InSbS (Cm), (010) surface, from the bulk band edges by ML-r²SCAN+rVV10 -> valence band maximum below the vacuum level 5.22 eV
Rb2MnP2S6 (P21/c), (010) surface, from the bulk band edges by ML-r²SCAN+rVV10 -> valence band maximum below the vacuum level 4.88 eV